Machine-learning estimates, not calculations

The Cu_In-H_i associate in bixbyite indium sesquioxide was studied in ML-estimated HSE, where its complex binding energy (energy cost of separating the pair) for Cu_In^{0} + H_i^{+} → (Cu_In-H_i)^{+} equals 0.52 eV.
The As_Al-Ca_Al associate in rhombohedral lanthanum aluminum oxide was studied in ML-HSE, where its complex binding energy (energy cost of separating the pair) for E_F at the CBM equals -0.11 eV.
Within surrogate HSE, S on P's site next to Sc on In's site in zinc-blende InP in F-43m is found to have a complex binding energy (energy cost of separating the pair) for neutral defects of 0.1 eV.
The Cu_i-Mn_i associate in monoclinic hafnium dioxide in P21/c was studied in ML-HSE, where its complex binding energy (energy cost of separating the pair) for Fermi level at the host's own trapped hole's level equals -2.29 eV.
Within ML-HSE, the B_Ge-Cu_i associate in diamond-cubic germanium in Fd-3m is found to have a complex binding energy (energy cost of separating the pair) for B_Ge^{-} + Cu_i^{+} → (B_Ge-Cu_i)^{0} of 0.39 eV.
Within ML-predicted HSE, the Mg_Al-Li_i associate in theta-aluminium oxide is found to have a complex binding energy (energy cost of separating the pair) for Mg_Al^{-} + Li_i^{+} → (Mg_Al-Li_i)^{0} of 0.75 eV.
Within estimated HSE, the Be_Si-V_O associate in α-quartz silicon dioxide is found to have a complex binding energy (energy cost of separating the pair) for neutral defects of 5.35 eV.
Within ML-HSE, the Y_Ga-H_i associate in wurtzite gallium(III) nitride in P63mc is found to have a complex binding energy (energy cost of separating the pair) for neutral defects of 0.54 eV.
Ag on Si's site next to interstitial Na in diamond cubic Si in Fd-3m was studied in surrogate HSE, where its complex binding energy (energy cost of separating the pair) for Ag_Si^{2-} + Na_i^{+} → (Ag_Si-Na_i)^{-} equals 1.13 eV.
Within ML-estimated HSE, W on Zr's site next to interstitial Mn in monoclinic ZrO2 in P21/c is found to have a complex binding energy (energy cost of separating the pair) for E_F at midgap of 0.01 eV.
The Re_W-Si_S associate in 2H-tungsten disulphide was studied in ML-predicted HSE, where its complex binding energy (energy cost of separating the pair) for neutral defects equals 1.32 eV.
Within surrogate HSE, the Ag_Sn-Mn_Sn associate in alpha-stannous oxide in P4/nmm is found to have a complex binding energy (energy cost of separating the pair) for neutral defects of 0.47 eV.
Within estimated HSE, the Lu_Ga-Se_O associate in monoclinic gallia is found to have a complex binding energy (energy cost of separating the pair) for neutral defects of -0.3 eV.
The Ag_Ge-Sb_Ge associate in α-quartz germanium oxide in P3121 was studied in surrogate HSE, where its complex binding energy (energy cost of separating the pair) for Ag_Ge^{2-} + Sb_Ge^{+} → (Ag_Ge-Sb_Ge)^{-} equals 1.6 eV.
The In_Cd-Fe_i associate in zinc-blende cadmium telluride was studied in estimated HSE, where its complex binding energy (energy cost of separating the pair) for In_Cd^{+} + Fe_i^{+} → (In_Cd-Fe_i)^{2+} equals -0.26 eV.
Within surrogate HSE, K on Zn's site next to La on Zn's site in InGaZnO4 in P2/m (an ordered alloy) is found to have a complex binding energy (energy cost of separating the pair) for K_Zn^{+} + La_Zn^{+} → (K_Zn-La_Zn)^{2+} of -0.02 eV.
C on N's site next to interstitial C in β-Si3N4 in P63/m was studied in surrogate HSE, where its complex binding energy (energy cost of separating the pair) for C_N^{-} + C_i^{0} → (C_N-C_i)^{-} equals 1.42 eV.
Within ML-estimated HSE, the Mo_B-Cl_i associate in zinc-blende boron nitride is found to have a complex binding energy (energy cost of separating the pair) for Mo_B^{0} + Cl_i^{0} → (Mo_B-Cl_i)^{0} of 2.15 eV.
Within ML-predicted HSE, F on C's site next to Mg on C's site in 4H-SiC in P63mc is found to have a complex binding energy (energy cost of separating the pair) for F_C^{+} + Mg_C^{2-} → (F_C-Mg_C)^{-} of 2.45 eV.
Within ML-predicted HSE, Fe on Si's site next to Sc on Si's site in Si2N2O in Cmc21 is found to have a complex binding energy (energy cost of separating the pair) for Fe_Si^{2-} + Sc_Si^{-} → (Fe_Si-Sc_Si)^{3-} of -1.23 eV.
The Mg_Zr-Fe_i associate in HfZrO4 (HZO) in Pc (compositionally ordered alloy) was studied in ML-predicted HSE, where its complex binding energy (energy cost of separating the pair) for neutral defects equals 5.45 eV.
Within estimated HSE, S on As's site next to Ta on B's site in cubic BAs in F-43m is found to have a complex binding energy (energy cost of separating the pair) for S_As^{+} + Ta_B^{+} → (S_As-Ta_B)^{2+} of 0.06 eV.
The La_Ti-Li_i associate in tetragonal strontium titanium oxide was studied in surrogate HSE, where its complex binding energy (energy cost of separating the pair) for La_Ti^{0} + Li_i^{+} → (La_Ti-Li_i)^{+} equals -0.02 eV.
Within ML-HSE, C on O's site next to Zn on Y's site in cubic Y2O3 in Ia-3 is found to have a complex binding energy (energy cost of separating the pair) for C_O^{4+} + Zn_Y^{-} → (C_O-Zn_Y)^{3+} of 3.5 eV.